# Surrogate-model predictions for real and hypothetical materials (not first-principles results)

When β-Al1.5Ga0.5O3/β-Al0.75In0.5Ga0.75O3 on β-Ga2O3(001) is calculated with an ML model of a dielectric-dependent hybrid with spin–orbit coupling (remark: this method failed a lab check), the electron barrier from the first layer into the second is -1.21 eV. When CdLa2Te [No. 160] is calculated with ML-DFT-HSE06, the formation energy is -0.98 eV/atom.